formula	symmetry	theory	r2SCAN band gap before spin-orbit correction [eV]
rhombohedral CaMgSe2	R-3m	ML-DFT (r2SCAN)	2.82